Estimates from a network trained on simulations for known or invented materials

When Yb₂Zn₁₇ intermetallic (R-3m) is calculated with ML-r2SCAN meta-GGA, the elastic constant (C11) is 157 GPa.
We ran ML-r2SCAN meta-GGA on Zr₃Cu intermetallic (P4/mmm) and found that its elastic constant (C11) is 169 GPa.